Values estimated by a neural network for materials that may not exist (not calculations)

With ML-r²SCAN, we obtain for the (001) tetragonal Ir3Te surface [P4/nmm] a work function φ of 3.98 eV. Calculations on triclinic Pb6O11 [P1] with ML-HSE06, on the structure from r2SCAN+U yield a clamped-ion dielectric permittivity ε(∞) of 5.77. With ML-r²SCAN, we obtain for trigonal SrIn2Si2 [P-3m1] a mean linear CTE at 300 K of 11.8 ppm/°C. Calculations on the Ag–La exchange defect in triclinic La3PdAg [P-1] (charge: 0) with ML-r²SCAN yield a site-exchange energy for two neighboring atoms of 1.18 eV.